Machine-learning estimates for possibly hypothetical materials:

Q: What does ML-r²SCAN+rVV10 give for the GeO$_{2}$(110) (rutile structure)–Ga(010) interface (remark: this method failed a lab check)?
A: The work of adhesion W$_{ad}$ (at most 2γ_metal) is 1.28 J/m².

Task: estimate the ML-r²SCAN+rVV10 result for the BaSO$_{4}$(100) (baryte type)–In(101) interface (remark: this method failed a lab check).
Answer: work of adhesion W$_{ad}$ (at most 2γ_metal) 0.330 J/m²

Task: estimate the ML-r²SCAN+rVV10 result for the ThO$_{2}$(111) (fluorite type)–Cu(001) interface (remark: this method failed a lab check).
Answer: work of adhesion W$_{ad}$ (at most 2γ_metal) 1.01 J/m²

Q: What does ML-r²SCAN+rVV10 give for the WO$_{2}$(111) (tugarinovite type)–Nb(110) interface (remark: this method failed a lab check)?
A: The work of adhesion W$_{ad}$ (at most 2γ_metal) is 2.94 J/m².

Q: What does ML-r²SCAN+rVV10 give for the ZrSi(210) (FeB type)–Sb(0001) interface (remark: this method failed a lab check)?
A: The work of adhesion W$_{ad}$ (at most 2γ_metal) is 0.60 J/m².

Q: What does ML-r²SCAN+rVV10 give for Re(0001) on TaB(101) (CrB structure) (remark: this method failed a lab check)?
A: The work of adhesion W$_{ad}$ (at most 2γ_metal) is 4.88 J/m².

Q: What does ML-r²SCAN+rVV10 give for the Al-terminated Ti$_{2}$AlN(0001) (211 MAX type)–Sb(0001) interface (remark: this method failed a lab check)?
A: The work of adhesion W$_{ad}$ (at most 2γ_metal) is 0.58 J/m².

Task: estimate the ML-r²SCAN+rVV10 result for the Sb$_{2}$O$_{3}$(100) (valentinite type)–Pd(111) interface (remark: this method failed a lab check).
Answer: work of adhesion W$_{ad}$ (at most 2γ_metal) 0.90 J/m²

Task: estimate the ML-r²SCAN+rVV10 result for the Mo-terminated Mo$_{3}$Si(001) (A15 type)–Rh(001) interface (remark: this method failed a lab check).
Answer: work of adhesion W$_{ad}$ (at most 2γ_metal) 5.2 J/m²

Q: What does ML-r²SCAN+rVV10 give for Sr(111) on TaB(111) (CrB structure) (remark: this method failed a lab check)?
A: The work of adhesion W$_{ad}$ (at most 2γ_metal) is 0.86 J/m².

Q: What does ML-r²SCAN+rVV10 give for Ba(110) on Si-ended Mo3Si(110) (A15 structure) (remark: this method failed a lab check)?
A: The work of adhesion W$_{ad}$ (at most 2γ_metal) is 0.79 J/m².

Task: estimate the ML-r²SCAN+rVV10 result for La(001) on GaN(10−10) (wurtzite structure) (remark: this method failed a lab check).
Answer: work of adhesion W$_{ad}$ (at most 2γ_metal) 1.71 J/m²

Q: What does ML-r²SCAN+rVV10 give for the Ga$_{2}$O$_{3}$(0001) (corundum structure)–In(101) interface (remark: this method failed a lab check)?
A: The work of adhesion W$_{ad}$ (at most 2γ_metal) is 0.94 J/m².

Q: What does ML-r²SCAN+rVV10 give for the CaTiO$_{3}$(100) (orthorhombic perovskite type)–Ga(010) interface (remark: this method failed a lab check)?
A: The work of adhesion W$_{ad}$ (at most 2γ_metal) is 0.86 J/m².

Task: estimate the ML-r²SCAN+rVV10 result for the B-terminated TiB$_{2}$(0001) (aluminium diboride type)–Co(0001) interface (remark: this method failed a lab check).
Answer: work of adhesion W$_{ad}$ (at most 2γ_metal) 5.0 J/m²

Task: estimate the ML-r²SCAN+rVV10 result for Ga(010) on In2O3(0001) (corundum structure) (remark: this method failed a lab check).
Answer: work of adhesion W$_{ad}$ (at most 2γ_metal) 1.46 J/m²